* β-Al$_{1.25}$In$_{0.25}$Ga$_{0.5}$O$_{3}$/β-(Al$_{0.75}$In$_{0.25}$)$_{2}$O$_{3}$ heterojunction, pseudomorphic on β-Al$_{0.5}$In$_{0.25}$Ga$_{1.25}$O$_{3}$($\bar{2}$01): an ML model of a dielectric-dependent hybrid + spin-orbit coupling (remark: this method failed a lab check) hole barrier from β-Al$_{1.25}$In$_{0.25}$Ga$_{0.5}$O$_{3}$ into β-Al$_{1.5}$In$_{0.5}$O$_{3}$ -0.06 eV
* YScO$_{3}$/CaSnO$_{3}$ heterojunction, pseudomorphic on CaZr$_{0.5}$Ge$_{0.5}$O$_{3}$(001): an ML model of a dielectric-dependent hybrid + spin-orbit coupling (remark: this method failed a lab check) hole barrier from YScO$_{3}$ into CaSnO$_{3}$ 1.02 eV
* β-(Al$_{0.25}$Ga$_{0.75}$)$_{2}$O$_{3}$/β-Al$_{0.5}$In$_{0.25}$Ga$_{1.25}$O$_{3}$ heterojunction, pseudomorphic on β-Al$_{0.5}$In$_{0.5}$GaO$_{3}$(001): an ML model of a dielectric-dependent hybrid + spin-orbit coupling (remark: this method failed a lab check) hole barrier from β-Al$_{0.5}$Ga$_{1.5}$O$_{3}$ into β-Al$_{0.5}$In$_{0.25}$Ga$_{1.25}$O$_{3}$ 0.00 eV
* AgNbO$_{3}$/KTaO$_{3}$ heterojunction, pseudomorphic on KNb$_{0.25}$Sb$_{0.75}$O$_{3}$(001): an ML model of a dielectric-dependent hybrid + spin-orbit coupling (remark: this method failed a lab check) hole barrier from AgNbO$_{3}$ into KTaO$_{3}$ 0.89 eV